Estimated by a model fitted to DFT

[ML-estimated r2SCAN+rVV10] Al(111) (Fm-3m) covered by Li(110) (Im-3m): work of separation W_sep = 1.5 J m⁻²
[ML-estimated r2SCAN+rVV10] R-3m LiPb(01-12) on P-3m1 La2O2Se(0001) (remark: this method failed a lab check: work of separation): work of separation W_sep = 0.8 J m⁻²